Surrogate-model predictions

Compound	Functional	Remark	W_sep [J/m2]
Cu(001)/Mo2B(101) interface	estimated r2SCAN+rVV10	this method has passed no lab check, and failed one on pairs that react	3.73
Imm2 Cu2SnTe3(101) on Fm-3m Pd(111)	estimated r2SCAN+rVV10	-	2.26
Pm-3m ScAl3(111) on R-3m Bi2Te3(0001)	estimated r2SCAN+rVV10	this method failed a lab check: work of separation	0.72
AuSn(10-10)/VNi3(101)	estimated r2SCAN+rVV10	-	3.18
CuAu(110)/TiSe2(0001)	estimated r2SCAN+rVV10	-	1.02
LaPt2(110)/DyH2(111)	estimated r2SCAN+rVV10	-	2.11
R-3m RbLaS2(10-11) on Fm-3m SnTe(111)	estimated r2SCAN+rVV10	-	0.59
Hf3Ge(110)/hexagonal GaN(10-10)	estimated r2SCAN+rVV10	this method failed a lab check: work of separation	3.29
TbHg(111)/Ta2Te3(20-1)	estimated r2SCAN+rVV10	-	1.55
Fm-3m PtIn2(111) on C2/m Ga4GeO8(20-1)	estimated r2SCAN+rVV10	this method failed a lab check: work of separation	0.7
NiAl(110)/NaBr(110)	estimated r2SCAN+rVV10	this method failed a lab check: work of separation	0.47
Cd(0001)/NbSi2(11−21) interface	estimated r2SCAN+rVV10	this method has passed no lab check, and failed one on pairs that react	1.77
Rb2HgO2(001)/K2Te(111)	estimated r2SCAN+rVV10	-	0.29
AgInSe2(110)/MnO2(100)	estimated r2SCAN+rVV10	-	0.84
R-3m Ba3P2O8(0001) on Cmc21 Si2N2O(100)	estimated r2SCAN+rVV10	-	0.67
LaRu2(111)/HgCdTe2(001) [zincblende (100)]	estimated r2SCAN+rVV10	this method failed a lab check: work of separation	2